Estimated by a model fitted to DFT

## α-Al2O3, substitutional tin on the aluminum sublattice paired with an aluminum atom at an interstitial site
ML-estimated HSE06 results
remark: shallow levels aren't counted
location of ε(-1/-2) above the valence band edge: 7.87 eV

## InGaZnO4 (P2/m), As on the O sublattice with Ca substituting for Ga as its nearest neighbour, an ordered alloy
ML-predicted HSE06 results
binding energy, neutral complex from neutral partners: 1.83 eV

## polar orthorhombic HfO2, nearest-neighbour configuration of a single Ta atom replacing Hf and Lu on the Hf sublattice
surrogate HSE06 results
binding energy (positive if they attract) (Lu_Hf(0) + Ta_Hf(+1) → Lu_Hf–Ta_Hf(+1)): 0.11 eV

## rutile GeO2, one Ni atom in an interstitial position adjacent to one Si atom in place of a host O atom
ML-HSE06 results
neutral-state association energy: 1.94 eV

## wurtzite GaN, nearest-neighbour pair of Y on the Ga sublattice and the Li interstitial
ML-predicted HSE06 results
binding energy (positive if they attract) (Y_Ga(0) + Li_i(+1) → Y_Ga–Li_i(+1)): 0.11 eV

## cubic Y2O3 (Ia-3), Nb on Y's site next to Y on O's site
surrogate HSE06 results
pair binding energy (Nb_Y(+1) + Y_O(0) → Nb_Y–Y_O(+1)): 1.87 eV

## 2H-MoS2 (P63/mmc), complex of substitutional W on the Mo sublattice and interstitial Mn
estimated HSE06 results
binding energy (positive if they attract) (Fermi level at the valence band's top): 0.02 eV

## 4H-SiC, Pd_C substitutional defect and the V_Si defect on neighbouring sites
ML-predicted HSE06 results
remark: shallow levels aren't counted
E(+1/0) − E_VBM: 0.86 eV

## cubic BN, nearest-neighbor pair of a V_N vacancy and a Re_B substitution
ML-HSE06 results
binding energy (positive if they attract) (between neutral defects): 5.54 eV

## diamond cubic Si (Fd-3m), Sn at a site normally held by Si and substitutional Pd on the Si site on neighbouring sites
ML-HSE06 results
neutral-state association energy: 0.24 eV

## YOF (R-3m), interstitial W atom in the +2 charge state, rhombohedral
estimated r2SCAN results
rate-limiting migration barrier: 1.69 eV

## wurtzite AlN, complex of Sc on the Al sublattice and Cr at an interstitial site at nearest-neighbour separation
ML-HSE06 results
remark: shallow levels aren't counted
ε(+1/0) referenced to the valence band edge: 3.68 eV